# ML estimates for real and hypothetical materials (not simulated directly)

formula; space group; system; method; remark; result
triclinic Er4Hf3O12; #2; -; ML-r²SCAN; -; conduction-band effective mass 1.6 m_e
TbBiCr2O8; F222; -; ML-r²SCAN+U; 4f levels left out; estimated band gap 0.3 eV
SrTiO3/BiAlO3 on SrTiO3(001); -; -; an ML model of a dielectric-dependent hybrid + spin-orbit coupling; this method failed a lab check; valence band lineup (first layer measured from the second layer) -0.4 eV
rhombohedral Lu2Sc6MnN9; #148; -; ML-HSE06; -; shear modulus 158 GPa
Al12V4Si9AuN4; P4mm; -; ML-r²SCAN; -; shear modulus 116 GPa
triclinic SrCaTa2Nb2O12; #2; (010) slab, from the bulk band edges; ML-HSE06; -; VBM depth below vacuum 7.9 eV
monoclinic Ta2PdSe6; #12; -; ML-r²SCAN+rVV10; -; unscreened plasma frequency 1.6 eV
monoclinic C4H7N3O5S; #9; N(i) center; ML-r²SCAN with HSE06 band edges; further charges may be stable; ε(+/0) − Ev 1.5 eV
K2NaSrCaY3Mn4O16; P1; -; ML-r²SCAN; -; hole effective mass 2.3 m_e
cubic YPdPb; #216; (210) slab; ML-r²SCAN; -; γ_surf 1.1 J/m^2
amorphous Ga–Si–As–Te (21 at.% Ga, 7 at.% Si, 29 at.% As and 43 at.% Te); -; -; ML-r²SCAN with HSE06's shift; "a learned potential made the glass; this method failed a lab check"; estimated Tauc optical gap 0.9 eV
monoclinic Zn2Cu11Si4Pd8; #12; (20-1) slab; ML-r²SCAN; -; work function 4.7 eV